compound, space group, case, method, remark, result
V₃Ti₃Cr₂Li₄O₁₆, "Cm, No. 8", -, ML-r2SCAN+U, -, hole mass 9.0 m_e
C7H8O, P21, (11-1) surface, ML-r2SCAN+rVV10, -, ionization potential 5.57 eV
Sb₂N₅F₁₁, "C2/c, No. 15", -, ML-r2SCAN+rVV10, -, hole mass 19.8 m_e
"Ru₃Zr deposited on amorphous Al₂O₃, interfacial oxygen 4.5 nm⁻²", -, -, ML-DFT (r2SCAN), a learned potential made the glass; this method failed a lab check, effective work function 4.57 eV
SnVC, P4/nmm, (001) surface, ML-DFT (r2SCAN), -, adsorption energy of S by r2SCAN -0.33 eV
Na2ScCrS4, P2/m, (100) surface, ML-DFT (r2SCAN), -, ionization potential 4.80 eV
WLu₅N₄, "I4/mmm, No. 139", -, ML-DFT (r2SCAN), -, shear modulus 119 GPa
BePbN2, I-42d, Li on Be's site, "an ML model of the study of a defect (r2SCAN, against HSE06's band edges)", further charges may be stable, "defect's formation energy in mid-gap, under the growth that favours it 1.43 eV"
"InAs₁₋ₓSbₓ (x = 0.1875)/Zn₀.₀₆₂₅Cd₀.₅₆₂₅Mg₀.₃₇₅Te, pseudomorphic on CdTe(001)", -, -, ML-HSE06 with spin–orbit coupling, this method failed a lab check, hole barrier from the first layer into the second 0.68 eV
Ta₅Si₃/ZnO(101̄0) interface, -, -, ML-r2SCAN with HSE06 band edges, this method failed a lab check, electron barrier -0.09 eV
AuMnSrP, "P4/nmm, No. 129", -, ML-DFT (r2SCAN), -, plasma frequency 2.59 eV
amorphous La₀.₆Be₀.₄O₁.₃–1L WSe₂ interface, -, -, ML-r2SCAN with hybrid band edges, a learned potential made the glass; this method failed a lab check, electron barrier 3.11 eV
VRaTlF₆, "C2, No. 5", -, ML-hybrid DFT (HSE06), -, estimated band gap 3.61 eV
LaCaGe, "I4/mmm, No. 139", -, ML-r2SCAN+rVV10, -, energy of formation -0.74 eV per atom
Ta₂TiCoO₈, "Immm, No. 71", -, ML-r2SCAN+U, -, mean electron mass 1.92 electron masses
Zn₁₆NaK₃P₁₂(101̄) surface, "P1̄, No. 2", -, ML-r2SCAN+rVV10, -, surface energy 0.65 J/m²
RuSb/CdS(0001̄) interface, -, -, ML-DFT (r2SCAN), -, interface energy 0.68 J/m²
MgSi₉S, "R3̄m, No. 166", -, ML-DFT (r2SCAN), -, mean linear thermal expansion at 300 K 4.6 ppm/K
HgSr₂S₃, "Cc, No. 9", -, ML-HSEsol, -, static permittivity 14.4
amorphous Ge₂₉As₂₁Sb₃₅S₁₅, -, -, ML-r2SCAN with HSE06's shift, a learned potential made the glass; this method failed a lab check, estimated Tauc gap 0.32 eV
Cd₈RbK₇O₁₂, "C2/m, No. 12", -, ML-r2SCAN+rVV10, -, mean electron mass 0.34 electron masses
body-centered cubic V, -, dilute Pt solute, ML-DFT (r2SCAN), -, heat of solution from its element -2.25 eV
amorphous (Y₂O₃)₀.₄₆₇(La₂O₃)₀.₂₄₈(B₂O₃)₀.₁₉(ZrO₂)₀.₀₉₅, -, -, ML-DFT (r2SCAN), a learned potential made the glass, static dielectric constant 18.6
crystalline NiTiN2 on amorphous Al2O3, -, -, ML-DFT (r2SCAN), a learned potential made the glass, unrelaxed work of separation 1.27 J/m²
Co₆₃Nb₁₈Sc₆B₁₃ glass, -, -, ML-DFT (r2SCAN), a learned potential made the glass, formation energy -0.03 eV/atom
Y₄Rb₂O₇, "P3̄1m, No. 162", -, ML-hybrid DFT (HSE06), -, estimated band gap 5.27 eV
Cs₄Ge₂Se₉, "C2/c, No. 15", -, ML-r2SCAN+rVV10, -, hole mass 5.8 m_e
"Si₁₋ₓGeₓ (x = 0.125)/Si₁₋ₓGeₓ (x = 0.625), pseudomorphic on Si₀.₅₉₃₇₅Ge₀.₄₀₆₂₅(001)", -, -, ML-HSE06 with spin–orbit coupling, this method failed a lab check, hole barrier from the first layer into the second -0.38 eV
In₄Cu₂Zr₃, "C2/m, No. 12", -, ML-DFT (r2SCAN), -, energy of formation -0.30 eV per atom
solid solution of thallium in rhodium at a temperature of 800 K, -, -, ML-DFT (r2SCAN), -, free energy of segregation to grain boundaries -0.79 eV
Ti5Se8, C2/m, (11-1) surface, "ML-BEEF-vdW, on RPBE's structures", -, adsorption energy of OH by BEEF-vdW -0.43 eV
Os₂In₉Al₃Mg₆Ac₁₂O₄₈, "Pc, No. 7", -, ML-DFT (r2SCAN), -, shear modulus 76 GPa